Machine-learning estimates, not calculations

film of Fm-3m NbC(100) on Pm-3n Mo3Si(100) by surrogate r2SCAN+rVV10 → interface separation energy 2.69 J/m2
P63/mmc Ru(0001) on Fm-3m ScS(100) by surrogate r2SCAN+rVV10 → interface separation energy 2.46 J/m2
film of P6_3/mmc C(0001) on P6_3/mmc Ti3Al(0001) by surrogate r2SCAN+rVV10 → interface separation energy 1.41 J/m2
P-6m2 WC(10-10) on I4/m Nb5Se4(100) by surrogate r2SCAN+rVV10 → interface separation energy 1.27 J/m2
film of Fm-3m Au(100) on Pnma IrGe(011) by surrogate r2SCAN+rVV10 → interface separation energy 2.23 J/m2
Pm-3m NbIr3(100) on Pm-3m MgAu(111) by surrogate r2SCAN+rVV10 → interface separation energy 3.56 J/m2
film of La(001) on corundum-structured Al2O3(01−12) by surrogate r2SCAN+rVV10 (remark: this method failed a lab check: a work of adhesion's change between two substrates) → work of interfacial separation per unit area 1.46 J/m2
film of Pm-3m NiAl(110) on Fm-3m Li2Se(111) by surrogate r2SCAN+rVV10 (remark: this method failed a lab check: work of separation) → interface separation energy 0.46 J/m2
film of P6_3/mmc BN(0001) on P-62m CaAgAs(0001) by surrogate r2SCAN+rVV10 → interface separation energy 0.3 J/m2
film of Al(111) on Si-ended W5Si3(110) by surrogate r2SCAN+rVV10 (remark: this method has passed no lab check, and failed one on pairs that react) → work of interfacial separation per unit area 2.13 J/m2
P63/mcm Zr5Si3(0001) on P-3m1 Ti2O(0001) by surrogate r2SCAN+rVV10 → interface separation energy 4.13 J/m2
film of Fd-3m NdMg2(111) on P-3m1 PtTe2(0001) by surrogate r2SCAN+rVV10 → interface separation energy 1.84 J/m2